# Properties predicted by machine learning for real and hypothetical materials

Within ML-HSEsol, Na3Ga5SiTe7 in I-42d is found to have a formation energy of -0.53 eV atom⁻¹.

Within ML-r²SCAN+D3, glassy As23Sb17Te5Se55 (remark: a learned potential made the glass) is found to have a form. energy of -0.07 eV atom⁻¹.